| Crystal | Space group | Theory | Effective mass of electrons [m0] |
|---|---|---|---|
| Ca2Mn2IrSeO8 | P3 | ML-r2SCAN+U | 3.6 |
| KTlCs2B2O6 | C2/m | ML-DFT (r2SCAN) | 0.69 |
| S18H7F5 | C2/c | ML-r2SCAN+rVV10 | 3.6 |
| RbHTeOF4 | C2/c | ML-DFT (r2SCAN) | 1.83 |
| HInSe2 | I-42d | ML-DFT (r2SCAN) | 0.185 |
| Sc2Na2TeSe6 | C2/m | ML-DFT (r2SCAN) | 1.53 |
| W2Cr3Mn3O16 | P1 | ML-r2SCAN+U | 5.3 |
| Cd5TeS4 | I-4m2 | ML-DFT (r2SCAN) | 0.141 |
| Nb2Ni3K4O10 | Fmm2 | ML-r2SCAN+U | 3.6 |
| YPb2SbO6 | C2/m | ML-DFT (r2SCAN) | 0.38 |
| La3MnGaSe7 | P63 | ML-r2SCAN+rVV10 | 3.7 |
| Ag4BeMgGe2S8 | C2/m | ML-HSE06 with spin-orbit coupling where it matters, over all directions | 0.272 |
| Na4Ca3H10 | I4/mmm | ML-DFT (r2SCAN) | 0.79 |
| ZrGeTe3 | R-3 | ML-r2SCAN+rVV10 | 0.54 |
| CdLaBaSbO6 | P1 | ML-DFT (r2SCAN) | 0.43 |
| Cu3U2K5Cl21 | Pc | ML-r2SCAN+rVV10 | 14.9 |